| Crystal | Method | Remark | Elastic modulus [GPa] |
|---|---|---|---|
| a-Si–C (41 at.% Si and 59 at.% C, 2.414 g/cc) | ML-r²SCAN+rVV10 | a learned potential made the glass | 212 |
| a-B0.74Si0.26O1.63 | ML-r²SCAN+rVV10 | a learned potential made the glass | 31.7 |
| a-Ag0.37C0.27N0.11H0.25 (2.484 g/cc) | ML-r²SCAN+rVV10 | a learned potential made the glass | 126 |
| a-Si0.71Al0.17Sc0.12O1.855 | ML-r²SCAN+rVV10 | a learned potential made the glass | 73 |
| amorphous Sn60W20Si20 oxide | ML-r²SCAN+rVV10 | a learned potential made the glass | 83 |
| a-In0.24Sn0.1Se0.66 | ML-r²SCAN+rVV10 | a learned potential made the glass | 29.3 |
| amorphous Co40Fe30Zr14Nb16 | ML-r²SCAN | a learned potential made the glass; the modulus is about 15% above a fully relaxed glass's | 130 |
| amorphous Ga45In40Sn15 oxide | ML-r²SCAN+rVV10 | a learned potential made the glass | 116 |